Output of a DFT surrogate for materials that may not exist (not first-principles results):

ML-r2SCAN run on NiZn3Zr2 (R-3m) finished: largest intraband plasma frequency = 4.11 eV
ML-r2SCAN run on La2Cu2Ag (P-3) (remark: probably metallic, and in good metals electrons carry most of the heat) finished: amorphous limit of the lattice thermal conductivity = 0.414 W/mK